Estimated by a model fitted to DFT

corundum (Al2O3), nearest-neighbor pair of an extra, interstitial H atom and interstitial Cu by ML-HSE06 => neutral complex dissociation energy 4.07 eV
alpha-quartz SiO2 [P3221], copper atom at an interstitial site beside germanium replacing a silicon atom by ML-estimated HSE06 => binding energy (positive if they attract) (between neutral defects) 1.27 eV
monoclinic HfO2 [P21/c], Ta on Hf's site next to interstitial C by ML-predicted HSE06 => binding energy (attraction positive) for Ta_Hf(+1) + C_i(-2) → Ta_Hf–C_i(-1) 1.18 eV
wurtzite GaN [P63mc], complex of the N vacancy and a vacancy on the N site by estimated HSE06 => energy lowering upon pairing, v_N(+1) + v_N(+1) → v_N–v_N(+2) -0.23 eV
diamond cubic Si [Fd-3m], complex of an Ag atom occupying a Si site and As substituting for Si by ML-predicted HSE06 => reaction energy gain for Ag_Si(0) + As_Si(+1) → Ag_Si–As_Si(+1) 0.59 eV
4H-SiC, F atom occupying a Si site paired with Ge substituting for Si by ML-HSE06 => binding energy associated with F_Si(0) + Ge_Si(0) → F_Si–Ge_Si(0) 0.31 eV
wurtzite ZnO, nearest-neighbor pair of interstitial C and substitutional Ag on the Zn sublattice by ML-predicted HSE06 => energy gain upon Ag_Zn(0) + C_i(+1) → Ag_Zn–C_i(+1) 1.7 eV
baddeleyite (ZrO2), nearest-neighbor pair of a vacant zirconium site and a vacancy on the zirconium site by surrogate HSE06 => binding energy (positive if they attract) (between neutral defects) 1.06 eV